At the ML-r2SCAN+rVV10 with HSE06 band edges level, the Cu (111)–1L-PdS<sub>2</sub> interface (remark: this method failed a lab check) shows an electron barrier of 0.58 eV.